# Estimates from a network trained on simulations for real and hypothetical materials (not calculations)

According to ML-r²SCAN, CaP2N4 (space group Cc) has an optical birefringence of 0.069.